Estimates for ideal, clean interfaces

I4/mcm Zr2Si(101) on I-42d AgGaS2(110)
functional: ML-r²SCAN+rVV10
remark: this method failed a lab check: work of separation
work of separation: 2.26 J/m²

Rh(001) on ZrO2(110) (polar orthorhombic hafnia structure)
functional: ML-r²SCAN+rVV10
remark: this method failed a lab check: a work of adhesion's change between two substrates
work of separation: 1.82 J/m²

film of Pd3B(010) on Sb2TeSe2(0001)
functional: ML-r²SCAN+rVV10
remark: this method failed a lab check: work of separation
work of separation: 1.26 J/m²

film of Cr2AlC(10-10) on LaSeF(10-10)
functional: ML-r²SCAN+rVV10
remark: this method failed a lab check: work of separation
work of separation: 0.45 J/m²

film of LaMg3(110) on Na2PtO2(011)
functional: ML-r²SCAN+rVV10
remark: this method failed a lab check: work of separation
work of separation: 1.01 J/m²

Ce(111)–RuB2(210) interface
functional: ML-r²SCAN+rVV10
remark: this method has passed no lab check, and failed one on pairs that react
work of separation: 3.69 J/m²

film of ErMg(111) on TiW(111) [bcc (111)]
functional: ML-r²SCAN+rVV10
work of separation: 3.62 J/m²

Cmc21 WP2(010) on P6222 NbSi2(0001)
functional: ML-r²SCAN+rVV10
work of separation: 2.06 J/m²

Pm-3m CoAl(110) on P-4m2 AlInP2(112) [zincblende (110)]
functional: ML-r²SCAN+rVV10
remark: this method failed a lab check: work of separation
work of separation: 2.08 J/m²

film of BaTiF6(01-12) on cubic CdSe(110)
functional: ML-r²SCAN+rVV10
work of separation: 0.25 J/m²

film of HfSiS(001) on TlCl(100)
functional: ML-r²SCAN+rVV10
remark: this method failed a lab check: work of separation
work of separation: 0.23 J/m²

film of Ti2O(10-10) on Na2PtO2(011)
functional: ML-r²SCAN+rVV10
remark: this method failed a lab check: work of separation
work of separation: 1.43 J/m²

P42/mnm ZnF2(100) on P-4m2 InGaSb2(100) [zincblende (110)]
functional: ML-r²SCAN+rVV10
work of separation: 0.37 J/m²

Os(0001)–LaAlO3(10−10) interface
functional: ML-r²SCAN+rVV10
remark: this method failed a lab check: a work of adhesion's change between two substrates
work of separation: 1.22 J/m²

Pm-3m Ti3AlN(110) on Pm-3m ZrRu(110)
functional: ML-r²SCAN+rVV10
work of separation: 4.19 J/m²

Fm-3m TiN(100) on P63/mcm Y5Ge3(10-10)
functional: ML-r²SCAN+rVV10
work of separation: 1.67 J/m²

film of PbTe(110) on Ag3PS4(100)
functional: ML-r²SCAN+rVV10
work of separation: 0.6 J/m²

Pm-3m Ni3Ge(100) on Pm-3m LuPd(110)
functional: ML-r²SCAN+rVV10
work of separation: 4.17 J/m²

film of K2MgH4(001) on BaNb2O6(001)
functional: ML-r²SCAN+rVV10
work of separation: 1.09 J/m²

P4/nmm SnO(001) on P42/nmc HfO2(001)
functional: ML-r²SCAN+rVV10
work of separation: 0.29 J/m²

Pm-3m ZrIr3(100) on R-3m Ba3V2O8(01-12)
functional: ML-r²SCAN+rVV10
remark: this method failed a lab check: work of separation
work of separation: 1.09 J/m²

I-42m Zr3GeO8(001) on P4/mmm K2PdCl4(001)
functional: ML-r²SCAN+rVV10
work of separation: 0.25 J/m²

film of Ti(0001) on Fe2B(001)
functional: ML-r²SCAN+rVV10
work of separation: 5.48 J/m²

film of ScB2(10-11) on NbRu(111)
functional: ML-r²SCAN+rVV10
work of separation: 4.05 J/m²